Summary
Ag2Sr3RbBr9
ML-estimated total thermal conductivity: 0.35 W/(m K)

Specification: ML-estimated total thermal conductivity of Ag3SbSe3 (Pnma, orthorhombic), 0.00314 W/(cm K)

Likewise, KGdW2S8 possesses an ML-estimated thermal conductivity of 2.86 W/(m K).

Specification: ML-estimated thermal conductivity of Cd3Ga2O12Na12, 2.38 W/m·K

The ML-estimated total thermal conductivity of CeOSbTe2 is 0.43 W/m·K at ambient temperature.

The ML-estimated thermal conductivity k of SI4 takes the value 0.55 W/(m K).

Cd0.6Sr0.4F2 / ML-estimated thermal conductivity / 1.03 W/(m K)

SrO3F is characterized by an ML-estimated thermal conductivity κ of 6.7 W m⁻¹ K⁻¹.